Surrogate-model predictions

{"compound": "α-quartz SiO2", "space_group": "P3221", "system": "Fe on Si's site next to a vacancy of Si", "method": "surrogate hybrid DFT (HSE06)", "remark": "shallow levels aren't counted", "ε(-3/-4) − E_v [eV]": 6.18}
{"compound": "hexagonal gallium mononitride", "system": "Hf_Ga–Na_Ga complex", "method": "surrogate hybrid DFT (HSE06)", "remark": "shallow levels aren't counted", "ε(+1/0) − E_v [eV]": 0.21}
{"compound": "diamond cubic elemental silicon", "space_group": "Fd-3m", "system": "Lu_Si–N_Si complex", "method": "ML-estimated hybrid DFT (HSE06)", "remark": "shallow levels aren't counted", "ε(0/-1) − E_v [eV]": 1}
{"compound": "ordered Hf0.5Zr0.5O2", "space_group": "Pc", "system": "Sc_Hf–V_Zr complex, ordered alloy", "method": "ML-estimated hybrid DFT (HSE06)", "remark": "shallow levels aren't counted", "ε(0/-1) − E_v [eV]": 1.11}
{"compound": "zinc-blende ZnS", "space_group": "F-43m", "system": "Hf on Zn's site next to interstitial H", "method": "estimated hybrid DFT (HSE06)", "remark": "shallow levels aren't counted", "ε(+3/+1) − E_v [eV]": 0.96}
{"compound": "zircon (ZrSiO4)", "system": "La_Zr–Co_i complex", "method": "estimated hybrid DFT (HSE06)", "remark": "shallow levels aren't counted", "ε(+2/+1) − E_v [eV]": 1.22}
{"compound": "α-SnO", "space_group": "P4/nmm", "system": "Al on Sn's site next to Re on Sn's site", "method": "ML-predicted hybrid DFT (HSE06)", "remark": "shallow levels aren't counted", "ε(+2/+1) − E_v [eV]": 0.35}
{"compound": "zinc-blende Si0.5Ge0.5", "system": "V_Si–N_i complex, ordered alloy", "method": "ML-estimated hybrid DFT (HSE06)", "remark": "shallow levels aren't counted", "ε(+1/0) − E_v [eV]": 0.11}